Rough figures, taken from calculations and perturbed at random.

The pair binding energy ((Li_Al–Sc_Al)[-1] from Li_Al[-1] + Sc_Al[0], energy released on pairing) that approximate DFT (r2SCAN) assigns to the (Sc_Al + Li_Al) complex in 2H-aluminum nitride is 0.03 eV.
This section concerns V_Rh-mediated Au_Rh diffusion in Rh (rhodium metal) (#225, fcc), whose solute-vacancy binding energy (positive = attractive) in approximate DFT (r2SCAN) is 0.2 eV.
The approximate PBE0 result for the pair binding energy ((Hf_In–N_O)[+3] from Hf_In[+1] + N_O[+2], energy released on pairing) of Hf on In's site next to N on O's site in bixbyite In2O3 (Ia-3) (remark: Hf_In–N_O(+3) has rearranged away from the named sites) is about -0.3 eV.
The conduction band discontinuity ΔEc (positive if higher in InGaSb2) that approximate r2SCAN+rVV10 with HSE06 band edges assigns to InGaSb2(001) (P-4m2) [zincblende (100)]/Ba2PdF6(100) (Cmce) is -1.36 eV.
If approximate DFT (r2SCAN) is used for the (V_N + Sn_Ga) complex in wurtzite gallium nitride (#186), the resulting pair binding energy ((Sn_Ga–V_N)[+1] from Sn_Ga[+1] + V_N[0], energy released on pairing) is 0.50 eV.
Using approximate hybrid DFT (HSE06), we find that the pair binding energy (neutral defects, energy released on pairing) for the (C_Si + Au_Si) complex in diamond cubic silicon is 0.5 eV.
